Surrogate-model predictions for materials that may not exist

formula, method, remark, V_th shift [V]
amorphous SiO2/HfO2 with an oxide layer of 50% Ho and 50% In, ML-r²SCAN, a learned potential made the glass; this method failed a lab check; the HfO2 is largely crystalline, -0.225
"(Ca,Ce)O_x-inserted amorphous SiO2/HfO2 (inserted cations: 75% Ca, 25% Ce)", ML-r²SCAN, a learned potential made the glass; this method failed a lab check; the HfO2 is largely crystalline, -0.752
"amorphous SiO2/HfO2 with an oxide layer of 50% Na and 50% Tl, at 10.9×10¹⁴ cations/cm²", ML-r²SCAN, a learned potential made the glass; this method failed a lab check; the HfO2 is largely crystalline, -1.378
"amorphous SiO2/HfO2 with an oxide layer of 50% Ra and 50% Zr, at 10.9×10¹⁴ cations/cm²", ML-r²SCAN, a learned potential made the glass; this method failed a lab check; the HfO2 is largely crystalline, -0.739
"(Dy,Po)O_x-inserted amorphous SiO2/HfO2 (inserted cations: 50% Dy, 50% Po)", ML-r²SCAN, a learned potential made the glass; this method failed a lab check; the HfO2 is largely crystalline, -0.721
"(Nd,Ti)O_x-inserted amorphous SiO2/HfO2 (inserted cations: 75% Nd, 25% Ti)", ML-r²SCAN, a learned potential made the glass; this method failed a lab check; the HfO2 is largely crystalline, -0.431
"a-SiO2/(Ba,Sc)O_x/a-HfO2 (interlayer with Ba:Sc = 50:50 and 3.6×10¹⁴ cations cm⁻²)", ML-r²SCAN, a learned potential made the glass; this method failed a lab check; the HfO2 is largely crystalline, -0.869
a-SiO2/TbO_x/a-HfO2 (10.9×10¹⁴ Tb atoms/cm² in the interlayer), ML-r²SCAN, a learned potential made the glass; this method failed a lab check; the HfO2 is largely crystalline, -0.410
amorphous SiO2/HfO2 with an oxide layer of 50% B and 50% Bi, ML-r²SCAN, a learned potential made the glass; this method failed a lab check; the HfO2 is largely crystalline, -0.603
"(Dy,Nd)O_x-inserted amorphous SiO2/HfO2 (inserted cations: 75% Dy, 25% Nd)", ML-r²SCAN, a learned potential made the glass; this method failed a lab check; the HfO2 is largely crystalline, -0.440
"(Ho,Lu)O_x-inserted amorphous SiO2/HfO2 (inserted cations: 75% Ho, 25% Lu)", ML-r²SCAN, a learned potential made the glass; this method failed a lab check; the HfO2 is largely crystalline, -0.314
"(Eu,Nb)O_x-inserted amorphous SiO2/HfO2 (inserted cations: 50% Eu, 50% Nb)", ML-r²SCAN, a learned potential made the glass; this method failed a lab check; the HfO2 is largely crystalline, -0.236
"(Mo,Cs)O_x-inserted amorphous SiO2/HfO2 (inserted cations: 75% Mo, 25% Cs)", ML-r²SCAN, a learned potential made the glass; this method failed a lab check; the HfO2 is largely crystalline, -0.918
"(Ho,Be)O_x-inserted amorphous SiO2/HfO2 (inserted cations: 75% Ho, 25% Be)", ML-r²SCAN, a learned potential made the glass; this method failed a lab check; the HfO2 is largely crystalline, -0.279
amorphous SiO2/HfO2 with an oxide layer of 75% Sn and 25% C, ML-r²SCAN, a learned potential made the glass; this method failed a lab check; the HfO2 is largely crystalline, -0.082
"(Sn,Zr)O_x-inserted amorphous SiO2/HfO2 (inserted cations: 50% Sn, 50% Zr)", ML-r²SCAN, a learned potential made the glass; this method failed a lab check; the HfO2 is largely crystalline, -0.101